| Compound | Space group | Case | Theory | Surface energy per unit area [J m-2] |
|---|---|---|---|---|
| Bi4TeSe5 (0 0 1) surface | P2/m | - | ML-r²SCAN+rVV10 | 0.20 |
| Ag4Y3Bi(SeO4)8 (1 0 -1) surface | C2/m | - | ML-r2SCAN | 0.36 |
| CdGeTe2 (10-11) surface | R3m | - | ML-r²SCAN+rVV10 | 0.36 |
| CaS (21-30) surface | P63/mmc | - | ML-r²SCAN+rVV10 | 0.94 |
| UPt2Ga | Pnma | (001) surface | ML-r2SCAN | 1.40 |
| CdSiAsP | Cc | (010) surface | ML-r2SCAN | 0.71 |
| In5Sr2Bi5 (2 0 -1) surface | C2/m | - | ML-RPBE | 0.17 |
| Zr2TaAl3 (1 1 0) surface | C2/m | - | ML-r²SCAN+rVV10 | 2.11 |